Surrogate-model predictions

YNi$_{2}$(111)/hexagonal BN(0001) stack
functional: surrogate r2SCAN+rVV10
remark: this method failed a lab check: work of separation
ideal work of separation (W$_{sep}$): 1.1 J/m^2

Pnnm Pd2B(101) on Pnma Ni3B(010)
functional: surrogate r2SCAN+rVV10
ideal work of separation (W$_{sep}$): 4.3 J/m^2

Nb$_{3}$B$_{4}$(001)/HfB$_{2}$(0001) stack
functional: surrogate r2SCAN+rVV10
ideal work of separation (W$_{sep}$): 5.2 J/m^2

RuO$_{2}$(100)/Mg(10-11) stack
functional: surrogate r2SCAN+rVV10
ideal work of separation (W$_{sep}$): 3.7 J/m^2

Ti$_{2}$C(110)/Mg$_{2}$Si(110) stack
functional: surrogate r2SCAN+rVV10
remark: this method failed a lab check: work of separation
ideal work of separation (W$_{sep}$): 2.9 J/m^2

Sr(0001)/LuNbO$_{4}$(010) stack
functional: surrogate r2SCAN+rVV10
remark: this method failed a lab check: work of separation
ideal work of separation (W$_{sep}$): 0.9 J/m^2

P4/mbm Nb3B2(100) on P41212 Ti5Si4(100)
functional: surrogate r2SCAN+rVV10
ideal work of separation (W$_{sep}$): 5 J/m^2

Mg(0001)/Mg-terminated KMgF$_{3}$(001)
functional: surrogate r2SCAN+rVV10
remark: this method failed a lab check: a work of adhesion's change between two substrates
separation work: 0.3 J/m^2

P63/mmc Ru(0001) on Pnma ZrGe(110)
functional: surrogate r2SCAN+rVV10
ideal work of separation (W$_{sep}$): 3.5 J/m^2

Nb$_{3}$Sn(111)/NiSi$_{2}$(111) stack
functional: surrogate r2SCAN+rVV10
ideal work of separation (W$_{sep}$): 3.4 J/m^2

ZrRu(100)/K$_{3}$OI(100) stack
functional: surrogate r2SCAN+rVV10
remark: this method failed a lab check: work of separation
ideal work of separation (W$_{sep}$): 1.9 J/m^2

Fd-3m YNi2(111) on P63/mmc ZrNi3(0001)
functional: surrogate r2SCAN+rVV10
ideal work of separation (W$_{sep}$): 3.9 J/m^2

F-43m BN(100) on I4/mmm BaO2(001)
functional: surrogate r2SCAN+rVV10
ideal work of separation (W$_{sep}$): 2.6 J/m^2

Cu$_{2}$CdSnTe$_{4}$(101)/K$_{2}$SO$_{4}$(001) stack
functional: surrogate r2SCAN+rVV10
ideal work of separation (W$_{sep}$): 0.2 J/m^2

YCo$_{5}$(11-21)/ScAuSn(110) stack
functional: surrogate r2SCAN+rVV10
remark: this method failed a lab check: work of separation
ideal work of separation (W$_{sep}$): 3 J/m^2

CoGa(110)/Y$_{2}$BiO$_{2}$(001) stack
functional: surrogate r2SCAN+rVV10
ideal work of separation (W$_{sep}$): 2.8 J/m^2